According to ML-r2SCAN meta-GGA, Y2SnPd in P4/mmm has an interband ε2 (1.5 eV) of 20.6. According to ML-r2SCAN meta-GGA, Mg5In2Al in I4/mmm has an interband ε2 (1.5 eV) of 38.4. At the ML-r2SCAN meta-GGA level, SrRh2Sc2 in I4/mmm shows an interband ε2 (1.5 eV) of 18.4. According to ML-r2SCAN meta-GGA, HfMoC2 in R3m has an interband ε2 (1.5 eV) of 14.7. According to ML-r2SCAN meta-GGA, Y2Nb7 in R-3m has an interband ε2 (1.5 eV) of 30.6. According to ML-r2SCAN meta-GGA, Hf5Zn4Ga in P4/mmm has an interband ε2 (1.5 eV) of 27.7. According to ML-r2SCAN meta-GGA, Zr3TlN in P31m has an interband ε2 (1.5 eV) of 23.2. According to ML-r2SCAN meta-GGA, Ca2MnSbN in P4/mmm has an interband ε2 (1.5 eV) of 7.4. According to ML-r2SCAN+rVV10, BaCaRhGa in R3m has an interband ε2 (1.5 eV) of 12.9. At the ML-r2SCAN meta-GGA level, Sc6IrPd5 in Cmmm shows an interband ε2 (1.5 eV) of 9.0. At the ML-r2SCAN meta-GGA level, Sc2Pd9Y in P4/mmm shows an interband ε2 (1.5 eV) of 9.4. At the ML-r2SCAN meta-GGA level, Pd3PtZn in C2/c shows an interband ε2 (1.5 eV) of 32.7. According to ML-r2SCAN meta-GGA, Yb2HgGe2 in P4/mbm has an interband ε2 (1.5 eV) of 15.9. At the ML-r2SCAN meta-GGA level, Ca3Mg9S in I4/mmm shows an interband ε2 (1.5 eV) of 20.6. According to ML-r2SCAN meta-GGA, Sc8Ru2Si in Imm2 has an interband ε2 (1.5 eV) of 23.3. At the ML-r2SCAN meta-GGA level, Mg2Ni5GaB2 in P4/mbm shows an interband ε2 (1.5 eV) of 18.0. According to ML-r2SCAN meta-GGA, SrPd4Si in Pnma has an interband ε2 (1.5 eV) of 23.4. According to ML-r2SCAN meta-GGA, Ce3Pd20Ge6 in Fm-3m has an interband ε2 (1.5 eV) of 23.1. According to ML-r2SCAN+rVV10, La4PdTe3 in Cmmm has an interband ε2 (1.5 eV) of 6.8. According to ML-r2SCAN meta-GGA, Y2Zn3Sn3 in Pmmm has an interband ε2 (1.5 eV) of 32.5. According to ML-r2SCAN meta-GGA, LaAgGa6 in R3m has an interband ε2 (1.5 eV) of 36.7. According to ML-r2SCAN meta-GGA, Zr5Al3Si5 in P-1 has an interband ε2 (1.5 eV) of 26.2. At the ML-r2SCAN meta-GGA level, Zn4GaAl7 in P3m1 shows an interband ε2 (1.5 eV) of 35.0. According to ML-r2SCAN meta-GGA, Y2CoZn6 in P-3m1 has an interband ε2 (1.5 eV) of 28.3.